A fitted model's guesses for known or invented materials (not simulated directly)

ML-r²SCAN+rVV10 with HSE06 band edges run on BAs(110) (zinc blende type) with a Tl(0001) overlayer finished: electron Schottky barrier = 1.47 eV
ML-r²SCAN+rVV10 with HSE06 band edges run on YOF(0001) (rhombohedral oxyfluoride type) with a Cr(110) overlayer finished: electron Schottky barrier = 2.37 eV
ML-r²SCAN+rVV10 with HSE06 band edges run on BaO-terminated BaZrO3(001) (cubic perovskite type) with an Ag(111) overlayer finished: electron Schottky barrier = 2.46 eV
ML-r²SCAN+rVV10 with HSE06 band edges run on Y2SiO5(−111) (X2 oxyorthosilicate type) with a TiAl(101) overlayer finished: electron Schottky barrier = 2.18 eV
ML-r²SCAN+rVV10 with HSE06 band edges run on B2O3(01−11) (trigonal boria type) with a Pt(111) overlayer finished: electron Schottky barrier = 4.28 eV
ML-r²SCAN+rVV10 with HSE06 band edges run on Nb(110) on ThO2(110) (fluorite structure) finished: electron Schottky barrier = 1.92 eV
ML-r²SCAN+rVV10 with HSE06 band edges run on Tl(0001) on LiF(110) (rock salt structure) finished: electron Schottky barrier = 5.68 eV
ML-r²SCAN+rVV10 with HSE06 band edges run on Re(0001) on SnO2-ended BaSnO3(001) (cubic perovskite structure) finished: electron Schottky barrier = -0.27 eV
ML-r²SCAN+rVV10 with HSE06 band edges run on LaAlO3(10−10) (rhombohedral perovskite type) with a Tl(0001) overlayer finished: electron Schottky barrier = 1.44 eV
ML-r²SCAN+rVV10 with HSE06 band edges run on Ga(010) on ZrO2-ended BaZrO3(001) (cubic perovskite structure) finished: electron Schottky barrier = 1.49 eV
ML-r²SCAN+rVV10 with HSE06 band edges run on Ca-terminated CaTiO3(010) (orthorhombic perovskite type) with a CuAu(101) overlayer finished: electron Schottky barrier = 1.47 eV
ML-r²SCAN+rVV10 with HSE06 band edges run on Cu3Au(111) on SrF2(111) (fluorite structure) finished: electron Schottky barrier = 3.80 eV